Crystal & Space group & Theory & Work function [eV] \\
\hline
Nb$_{4}$C$_{2}$AsP(10$\bar{1}$1) surface & #187 & ML-r2SCAN meta-GGA & 3.9 \\
Tb$_{2}$Zn$_{12}$As$_{7}$(10$\bar{1}$1) surface & #147 & ML-r2SCAN meta-GGA & 4.0 \\
LaFe$_{2}$SiN(132) surface & #63 & ML-r²SCAN+rVV10 & 3.4 \\
La$_{4}$Al$_{6}$Bi$_{9}$Au$_{2}$(0001) surface & #148 & ML-r2SCAN meta-GGA & 4.1 \\